Rough figures, taken from calculations and perturbed at random.

Within the approximate PBE0 approximation, the transition level above valence band (+2/+1) for Ag on Zn's site next to a vacancy of O in wurtzite ZnO (P63mc) takes the value about 0.64 eV.
We report the approximate DFT-r2SCAN segregation energy (from the interior of Al0.25Ga0.75As) for Sb incorporated on the As sublattice at the Al₀.₂₅Ga₀.₇₅As-on-GaAs(001) interface (1.56·10¹⁴ at./cm²) as -0.11 eV.
System: migration of the Li interstitial in InP (F-43m, zinc-blende, 1+ charge state); functional: approximate DFT-r2SCAN; migration barrier (in all three dimensions): 0.5 eV.
Entry for N on O's site next to Zn on Ga's site in beta-Ga2O3 (C2/m) (remark: N_O–Zn_Ga(+6) is lower with its parts further apart; N_O–Zn_Ga(+6) may not be converged): approximate DFT-HSE06 metastable transition level above valence band (+6/+5) = 0.32 eV.
